Estimates, from a fitted model

# ML-estimated static dielectric constant ε(0); ML-estimated Youngs modulus [GPa]; ML-estimated bulk modulus [GPa]; ML-estimated band-gap energy [electron volts]; ML-estimated Debye temperature Θ_D [K]
PbTaO₂N: 184 276 179 1.6 367
KNiSbO4: 8.2 100 81 2.7 366
Sr4B3FeO10: 11.1 105 95 2.7 424
C₁.₉₆N₀.₀₄Na₂O₄: 5.6 39.7 34.3 4.1 375
Ag₀.₉Na₀.₁BiMoWO₈: 28.6 84 80 2.7 278
BaGePH₅O₈: 7.6 65 47.3 5.6 392
Ba₆Sr₄TaSbO₁₅: 17.9 107 83 4.0 327
LaYb0.95In0.05O3: 25.8 170 140 4.0 381
Ge6H2O13: 8.7 138 91 4.9 483
TmPO3 [R3c]: 8.6 87 85 5.8 342
C₀.₂₅Ge₀.₇₅: 13.4 178 111 1.0 462
SmWSbO₆: 26.4 110 98 3.2 327
Tb0.92La0.08TiPO6: 16.1 160 125 3.5 510
SrPtF₆ [No. 148]: 5.00 26.6 18.1 3.5 189
BaNa₂Ta₄O₁₂: 52 187 121 3.9 409
La4Ge3Se6O6: 15.1 76 63 2.5 259
Y2Fe2S4Se: 17.1 80 66 1.0 281
Na6Y4O9: 12.8 129 83 5.8 503
RbAgTiO₃: 14.8 67 64 2.9 274
LiH₄ClO₂: 5.9 28.6 20.9 7.1 363
Bi₂MgSnO₆ [No. 14]: 44.4 148 114 2.9 354
CsNdTa2O7: 46.1 149 91 3.9 347
Li₂ZrMnO₄: 16.5 168 121 3.4 570
K₅IO₆: 7.7 54 43.5 3.1 317